# ML estimates for real and hypothetical materials (not simulated directly)

Calculations on triclinic Cl2H8S11 (P-1, No. 2) with ML-r²SCAN+rVV10 yield a CBM effective mass of 2.57 m_0.
With ML-r²SCAN+rVV10, we obtain for monoclinic AsBr2Ca4Sb (P2/m, No. 10) a CBM effective mass of 0.43 m_0.
Calculations on orthorhombic potassium sodium technetium hydride KNaTcH9 (Pnma, No. 62) with ML-r2SCAN yield a CBM effective mass of 3.3 m_0.
With ML-r²SCAN+U, we obtain for rhombohedral F4SY2 (R-3m, No. 166) a CBM effective mass of 1.26 m_0.
Calculations on monoclinic Pr2(Se2O4)3·6H2O (P21/c, No. 14) with ML-r²SCAN+rVV10 yield a CBM effective mass of 6.8 m_0.
With ML-r²SCAN+rVV10, we obtain for triclinic C28H34Cl8O4Se2 (P-1, No. 2) a CBM effective mass of 6.5 m_0.
With ML-r2SCAN, we obtain for monoclinic silver bismuth fluoride AgBiF5 (C2/c, No. 15) a CBM effective mass of 6.0 m_0.
With ML-r²SCAN+rVV10, we obtain for orthorhombic GeSSe (I212121, No. 24) a CBM effective mass of 0.61 m_0.